1. Hf1 Si4 Ti1 Zr4 (space group #83), (121) slab: an ML model of the study of adsorption in HSE06 (starting from r2SCAN's structures) adsorption energy of OH by HSE06 -2.52 eV
2. Ca3 La1 N3 (space group #14), (110) slab: ML-RPBE adsorption energy of COOH by RPBE -1.54 eV
3. Ge2Ag3Cu (space group P4/nmm), (001) surface: an ML model of the study of adsorption in HSE06 (starting from r2SCAN's structures) adsorption energy of H by HSE06 0.37 eV
4. BaCaTe2 (space group Pmmn), (021) surface: an ML model of the study of adsorption in HSE06+D4 (starting from r2SCAN+rVV10's structures) adsorption energy of S by HSE06+D4 0.01 eV
5. Y5C (space group C2/m), (010) surface: ML-RPBE adsorption energy of H by RPBE -0.96 eV
6. Cd1 Ge2 Na2 S6 (space group #1), (110) slab: an ML model of the study of adsorption in HSE06+D4 (starting from r2SCAN+rVV10's structures) adsorption energy of CO by HSE06+D4 -0.33 eV
7. Ir1 Pt2 Zn8 (space group #71), (001) slab: ML-r2SCAN adsorption energy of H2O by r2SCAN -0.47 eV
8. Ba2 Mg1 Pt3 Sn4 (space group #115), (112) slab: ML-RPBE adsorption energy of H by RPBE -0.17 eV
9. B4 V1 W1 (space group #51), (001) slab: ML-RPBE adsorption energy of C by RPBE 1.30 eV
10. Ni12 Os7 Pr2 (space group #174), (10-10) slab: ML-RPBE adsorption energy of S by RPBE -2.47 eV
11. As1 Cu1 Mn1 (space group #12), (100) slab: an ML model of the study of adsorption in HSE06 (starting from r2SCAN+rVV10's structures) adsorption energy of H by HSE06 0.37 eV
12. Ga8 V1 (space group #139), (301) slab: ML-r2SCAN adsorption energy of Cl by r2SCAN -1.18 eV